Surrogate-model predictions

Task: estimate the ML-estimated r2SCAN+rVV10 result for Ir (100) (Fm3̄m) on top of NiS (022̄1) (R3m).
Answer: work of separation per unit area 3.21 J m⁻²

Task: estimate the ML-estimated r2SCAN+rVV10 result for RuS₂ (100) (Pa3̄) on top of Si₃Ge (110) (P4̄m2) [diamond structure (100)].
Answer: work of separation per unit area 2.05 J m⁻²

Q: What does ML-estimated r2SCAN+rVV10 give for RbTbSe₂ (101̄4) (R3̄m) on top of Na₂Se (111) (Fm3̄m)?
A: The work of separation per unit area is 0.44 J m⁻².

Q: What does ML-estimated r2SCAN+rVV10 give for Ag (100) (Fm3̄m) on top of HfH₂ (101) (I4/mmm)?
A: The work of separation per unit area is 2.04 J m⁻².